A fitted model's guesses for real and hypothetical materials (not calculations).

melt-quenched amorphous (Ta2O5)0.493(MgO)0.403(TeO2)0.104 | ML-r2SCAN+rVV10 (remark: a learned potential made the glass) | formation energy per atom -2.91 eV atom⁻¹
amorphous Ta91Co5Ge4 | ML-DFT (r2SCAN) (remark: a learned potential made the glass) | formation energy per atom 0.12 eV atom⁻¹
melt-quenched amorphous (La2O3)0.405(Sc2O3)0.396(HfO2)0.198 | ML-r2SCAN+rVV10 (remark: a learned potential made the glass) | formation energy per atom -3.76 eV atom⁻¹
amorphous Zn78Hf12Sn10 oxide | ML-r2SCAN+rVV10 (remark: a learned potential made the glass) | formation energy per atom -1.92 eV atom⁻¹
a-Co36Nb25Si13B26 (at.%) | ML-DFT (r2SCAN) (remark: a learned potential made the glass) | formation energy per atom -0.25 eV atom⁻¹
melt-quenched amorphous (SiO2)0.658(La2O3)0.302(Al2O3)0.04 | ML-r2SCAN+rVV10 (remark: a learned potential made the glass) | formation energy per atom -3.41 eV atom⁻¹
melt-quenched amorphous Si0.78Al0.22O0.79N0.73 | ML-r2SCAN+rVV10 (remark: a learned potential made the glass) | formation energy per atom -2.01 eV atom⁻¹
amorphous Fe47Ta39B14 | ML-DFT (r2SCAN) (remark: a learned potential made the glass) | formation energy per atom 0.05 eV atom⁻¹
amorphous Si68Fe32 oxide | ML-r2SCAN+rVV10 (remark: a learned potential made the glass) | formation energy per atom -2.75 eV atom⁻¹
melt-quenched amorphous Ga0.78K0.22O0.51N0.51 | ML-r2SCAN+rVV10 (remark: a learned potential made the glass) | formation energy per atom -1.24 eV atom⁻¹
melt-quenched amorphous Si0.53Y0.25Al0.16B0.06O1.28N0.32 | ML-r2SCAN+rVV10 (remark: a learned potential made the glass) | formation energy per atom -2.80 eV atom⁻¹
melt-quenched amorphous (Al2O3)0.64(Ta2O5)0.36 | ML-r2SCAN+rVV10 (remark: a learned potential made the glass) | formation energy per atom -3.13 eV atom⁻¹
melt-quenched amorphous Sb31Se21S48 (at.%) | ML-r2SCAN+rVV10 (remark: a learned potential made the glass) | formation energy per atom -0.12 eV atom⁻¹
amorphous Zn75Ga12Fe9W4 oxide | ML-r2SCAN+rVV10 (remark: a learned potential made the glass) | formation energy per atom -1.71 eV atom⁻¹
melt-quenched amorphous Al0.66La0.34O0.9N0.4 | ML-r2SCAN+rVV10 (remark: a learned potential made the glass) | formation energy per atom -2.76 eV atom⁻¹
melt-quenched amorphous (HfO2)0.63(BaO)0.37 | ML-r2SCAN+rVV10 (remark: a learned potential made the glass) | formation energy per atom -3.59 eV atom⁻¹
melt-quenched amorphous (In2O3)0.483(Ga2O3)0.183(MgO)0.283(WO3)0.05 | ML-r2SCAN+rVV10 (remark: a learned potential made the glass) | formation energy per atom -2.01 eV atom⁻¹
melt-quenched amorphous B52C34O14 (at.%, 2.004 g/cm3) | ML-r2SCAN+rVV10 (remark: a learned potential made the glass) | formation energy per atom -0.18 eV atom⁻¹
amorphous La91Zn9 oxide | ML-r2SCAN+rVV10 (remark: a learned potential made the glass) | formation energy per atom -3.51 eV atom⁻¹
amorphous Ca85Ti10W5 | ML-DFT (r2SCAN) (remark: a learned potential made the glass) | formation energy per atom 0.18 eV atom⁻¹
a-Fe75Si5B20 (at.%) | ML-DFT (r2SCAN) (remark: a learned potential made the glass) | formation energy per atom -0.01 eV atom⁻¹
a-Zr47Ti25Fe21Nb7 (at.%) | ML-DFT (r2SCAN) (remark: a learned potential made the glass) | formation energy per atom 0.11 eV atom⁻¹
melt-quenched amorphous In9Sb8Te69Se14 (at.%) | ML-r2SCAN+rVV10 (remark: a learned potential made the glass) | formation energy per atom -0.04 eV atom⁻¹
amorphous Ge16Sb8Te71Se5 | ML-r2SCAN+rVV10 (remark: a learned potential made the glass) | formation energy per atom 0.05 eV atom⁻¹